Compound	Space group	Case	Theory	Remark	Result
Al$_3$NbO$_6$	#199	-	ML-r²SCAN	without LO-TO splitting	highest Γ-point phonon frequency 842 cm⁻¹
Ca3Zr2O4	P-3m1	(21-32) surface	ML-r²SCAN	-	E$_{surf}$ 0.88 J m-2